Output of a DFT surrogate.

ML-HSE06 gives a substitutional Mn impurity at the Ir site (MnIr) in RhIrSb2Se2 (space group P2_1) (remark: further charges may be stable) an ε(0/−) − Ev of 0.4 eV.
ML-r2SCAN+rVV10 gives the (120) facet of PdGeS3 (space group Pnnm) an ionization potential of 6.1 eV.
ML-HSE06+SOC gives the Hg0.375Cd0.625Se0.5625Te0.4375/Zn0.125Cd0.875Se0.25Te0.75 interface on a (001) CdSe0.625Te0.375 substrate (remark: this method failed a lab check) an Ec(second layer) - Ec(first layer) of 0.7 eV.
ML-r²SCAN gives amorphous Ta75Na17Al8 oxide (remark: a learned potential made the glass) a DC dielectric constant of 16.
ML-r2SCAN+rVV10 gives CdGe7Te8 (space group R3m) a formation enthalpy of -0.1 eV per atom.
ML-BEEF-vdW, on RPBE's structures predicts that the (110) facet of HfAl3Si (space group Pbcm) has a CO adsorption energy (BEEF-vdW) of -1.2 eV.
ML-r2SCAN+rVV10 predicts that Zn4As2Se (space group P-4m2) has a formation enthalpy of -0.3 eV per atom.
ML-r2SCAN+U predicts that CrH2As2O7 (space group C2/c) (at 300 K) has an isotope-pure lattice thermal conductivity (LTC) of 3 W m-1 K-1.
ML-r²SCAN gives BeHg3Bi2Te6 (space group P-1) an ε(0) of 35.
ML-r2SCAN+rVV10 gives amorphous Si37La63 (remark: a learned potential made the glass) a modulus of elasticity of 45 GPa.
ML-r²SCAN predicts that Cr7Tc (space group R-3m) has a bulk modulus of 127 GPa.
ML-r2SCAN+rVV10 predicts that LaCuO3(10-14) (R-3c) deposited on LaTe(100) (Fm-3m) (remark: this method failed a lab check) has a work of separation of 4.3 J/m².